Estimated by a model fitted to DFT

crystal & theory & remark & interface separation energy [J m-2] \\
\hline
Pbcn Mo2C(111) on Pm-3m TmIn3(110) & ML-estimated r²SCAN+rVV10 & - & 3.1 \\
Cmcm titanium disilicide (010) on I$\bar{4}$2m Cu$_{2}$HgGeS$_{4}$(001) & ML-estimated r²SCAN+rVV10 & this method failed a lab check: work of separation & 1.8 \\
I4/mcm ditantalum silicide (101) on P6$_{3}$/mmc magnesium(10$\bar{1}$1) & ML-estimated r²SCAN+rVV10 & - & 2.4 \\
Pnma lanthanum yttrium oxide (100) on Pm$\bar{3}$m scandium fluoride (100) & ML-estimated r²SCAN+rVV10 & - & 1.6 \\
P6/mmm niobium diboride (0001) on P6$_{3}$/mmc SrCuAs(0001) & ML-estimated r²SCAN+rVV10 & this method failed a lab check: work of separation & 1.4 \\
I4$_{1}$md niobium arsenide (001) on P$\bar{4}$3m copper niobium sulfide (100) & ML-estimated r²SCAN+rVV10 & this method failed a lab check: work of separation & 2.3 \\
P6/mmm TiB2(0001) on Fdd2 PtF4(100) & ML-estimated r²SCAN+rVV10 & this method failed a lab check: work of separation & 6.9 \\
Fm$\bar{3}$m thorium mononitride (100) on Fm$\bar{3}$m lutetium monosulfide (100) & ML-estimated r²SCAN+rVV10 & - & 2.3 \\
Im$\bar{3}$m vanadium(100) on I4/m Zr$_{5}$Te$_{4}$(110) & ML-estimated r²SCAN+rVV10 & - & 2.2 \\
Pm$\bar{3}$m NdCd(100) on P6$_{3}$/mmc zirconium(10$\bar{1}$0) & ML-estimated r²SCAN+rVV10 & - & 2.5 \\
R3m zirconium dichloride (0001) on P6$_{3}$mc cadmium selenide (0001)A & ML-estimated r²SCAN+rVV10 & - & 0.3 \\
Im-3m V(100) on Cmcm CrB(111) & ML-estimated r²SCAN+rVV10 & - & 4.7 \\